Within ML-r2SCAN+rVV10, non-crystalline (SiO2)0.64(MgO)0.28(TiO2)0.08 (remark: a learned potential made the glass) is found to have a formation energy of -2.98 eV/atom. RbYGeS4 [P21/m] was studied in ML-r2SCAN and r2SCAN+rVV10, where its static dielectric constant equals 9.6. HfMn2VCr2IrRu [P1] was studied in ML-r2SCAN, where its plasma energy in r2SCAN equals 2.28 eV. Se migration by the interstitial mechanism in Rb2WSe4 [Pnma] (path: the easiest) was studied in ML-r2SCAN+rVV10 on a learned potential's paths, where its migration barrier equals 0.41 eV. I4/mcm Mo5Si3(110) on C2/m SrBi2O4(100) was studied in ML-r2SCAN+rVV10 with HSE06 band edges (remark: this method failed a lab check), where its electron barrier equals 0.57 eV. non-crystalline (ZrO2)0.901(Nb2O5)0.099 was studied in ML-r2SCAN+rVV10 (remark: a learned potential made the glass), where its formation energy equals -3.50 eV/atom. Within ML-r2SCAN with HSE06's shift, amorphous Al58Mg42 oxynitride with 5% N (remark: a learned potential made the glass; this method failed a lab check) is found to have a predicted Tauc gap of 4.64 eV. Al3O4(OH) [C2] was studied in ML-r2SCAN, where its formation energy equals -2.94 eV per atom. Ba4Te3 [R-3m] was studied in ML-vdW-DF3-opt2, where its predicted band gap equals 0.00 eV. Within ML-r2SCAN, BiIn4Te3 [I4/mmm] is found to have a predicted band gap of 0.00 eV. Within ML-r2SCAN, Zr6MnIn2 [P-62m] is found to have a predicted band gap of 0.00 eV. Within ML-r2SCAN+rVV10 with HSE06 band edges, P41212 TeO2(101) on R-3m NaRhO2(10-14) is found to have a valence offset (film less substrate) of -1.66 eV. non-crystalline Si52H33N15 (density 2.543 g/cm³) was studied in ML-r2SCAN+rVV10 (remark: a learned potential made the glass), where its Young's modulus equals 134 GPa. Lu4Pt7C6 [Im-3m] was studied in ML-r2SCAN, where its plasma frequency equals 2.66 eV. SrZn3(CO3)4 [R32] was studied in ML-HSE06, where its predicted band gap equals 6.03 eV. amorphous Sb44Zn38Mo18 oxide was studied in ML-r2SCAN (remark: a learned potential made the glass), where its static dielectric constant equals 14.5. SrLu2Zr2ZnO9 [Pm] was studied in ML-HSE06, where its predicted band gap equals 5.30 eV. non-crystalline (TiO2)0.726(Al2O3)0.274 was studied in ML-r2SCAN with HSE06's shift (remark: a learned potential made the glass; this method failed a lab check), where its predicted Tauc gap equals 4.15 eV. Within ML-r2SCAN+rVV10, non-crystalline (ZnO)0.82(ZrO2)0.14(TiO2)0.04 (remark: a learned potential made the glass) is found to have a density of 5.48 g/cm³. Si (001) covered by ZrNi3, with Au segregation was studied in ML-r2SCAN, where its interface energy equals 0.33 J/m². Within ML-r2SCAN+rVV10, Nb (110) bonded to Si-terminated V3Si (111) (A15 structure) (remark: this method failed a lab check) is found to have a work of separation of 4.26 J/m². The (Ba_Ge + Ge_Ba) defect complex in BaGe3Ti4O12 [I4mm] (charge: 0) was studied in ML-r2SCAN, where its energy to exchange two nearby atoms equals 1.47 eV. P-3m1 SrMg2As2(0001) on Fm-3m CaSe(100) was studied in ML-r2SCAN+rVV10 (remark: this method failed a lab check), where its work of separation equals 0.75 J/m². Within ML-r2SCAN+rVV10 with HSE06 band edges, CuAu (101) bonded to MgWO4 (−111) (wolframite structure) is found to have an electron barrier of 0.93 eV.